Neural-network predictions for materials that may not exist (not calculations).

formula  theory  remark  predicted band gap energy by the Tauc method [eV]
amorphous Si80Ca12Al8 oxynitride with 42% N  ML-r2SCAN with HSE06's shift  a learned potential made the glass; this method failed a lab check  5.29
a-As-Se-Ge (39 at.% Se and 11 at.% Ge, balance As)  ML-r2SCAN with HSE06's shift  a learned potential made the glass; this method failed a lab check  1.27
a-Se-Si-Ga-Ge (16 at.% Si, 9 at.% Ga and 6 at.% Ge, balance Se)  ML-r2SCAN with HSE06's shift  a learned potential made the glass; this method failed a lab check  1.80
a-SiBON (31.8 at.% Si, 5.2 at.% B, 46.7 at.% O and 16.4 at.% N)  ML-r2SCAN with HSE06's shift  a learned potential made the glass; this method failed a lab check  5.58
a-Ta-Si-Ba-O (cation ratio Ta:Si:Ba = 78:17:5)  ML-r2SCAN with HSE06's shift  a learned potential made the glass; this method failed a lab check  4.78
amorphous Ga48Se26W26 oxide  ML-r2SCAN with HSE06's shift  a learned potential made the glass; this method failed a lab check  4.33
amorphous La64Ga36 oxide  ML-r2SCAN with HSE06's shift  a learned potential made the glass; this method failed a lab check  4.82
a-Sb-Te-As-S (42 at.% Te, 9 at.% As and 7 at.% S, balance Sb)  ML-r2SCAN with HSE06's shift  a learned potential made the glass; this method failed a lab check  0.61